Learned estimates of DFT results for possibly hypothetical materials (not simulated directly):

With ML-r2SCAN with HSE06 band edges, we obtain for the point defect Be_B in Cu₂B₂SeS₃ [C2, #5] (Δμ at the growth limit of lowest defect ΔHf) (remark: further charges may be stable) a defect formation energy E^f for a mid-gap Fermi level of -0.34 eV.
With an ML model of the study of adsorption in HSE06+D4 (starting from r2SCAN's structures), we obtain for Pd₆Pt₂Cu (103) [P4/mmm, #123] a HSE06+D4 adsorption energy of fluorine of 0.18 eV.
With ML-r2SCAN+rVV10, we obtain for Cu(111) in contact with SrHfO₃(001) (orthorhombic perovskite structure) (remark: this method failed a lab check) a work of separation of 1.16 J/m2.
Calculations on RuAl(110) in contact with PbWO₄(101) (scheelite structure) with ML-r2SCAN+rVV10 with HSE06 band edges yield an Ec − EF at the interface of 1.83 eV.
Calculations on Ti₃Mn on top of a-HfSiO₄, with 4.5 interfacial O atoms per nm² with ML-r2SCAN (remark: a learned potential made the glass; this method failed a lab check) yield an effective metal work function of 4.00 eV.
Calculations on RbK2Bi2InS6 [P-3m1] with ML-GW (G0W0 from r2SCAN) yield an estimated bandgap energy of 2.43 eV.
With ML-r2SCAN+rVV10, we obtain for non-crystalline 56SiO₂–29GeO₂–15ZnO (mol%) (remark: a learned potential made the glass) an elastic modulus of 57 GPa.
Calculations on non-crystalline 75MgO–25SiO₂ (mol%) with ML-r2SCAN+rVV10 (remark: a learned potential made the glass) yield an elastic modulus of 116 GPa.
With ML-HSE06 + SOC, we obtain for the interface of InGaAs (In content 37.5%) with GaP on a (001) GaAs₀.₂₅P₀.₇₅ substrate (remark: this method failed a lab check) an Ev(In₀.₃₇₅Ga₀.₆₂₅As) - Ev(GaP) of 0.79 eV.
Calculations on the point defect Ga_Th in thorium germanate (ThGeO₄) [I4₁/a, #88] with an ML model of the study of a defect (r2SCAN, against HSE06's band edges, with one trapped carrier's self-interaction removed) (remark: further charges may be stable) yield a formation energy of the defect with the Fermi level at mid-gap, under growth conditions that favour it of 1.60 eV.
With ML-r2SCAN, we obtain for the (001) surface of Ag4MgPd3O8 [C2/m] a *NH₃ adsorption energy ΔE from r2SCAN of -1.18 eV.
With ML-r2SCAN+rVV10, we obtain for MnSeS (010) [C2/m, #12] an E_surf of 0.51 J/m2.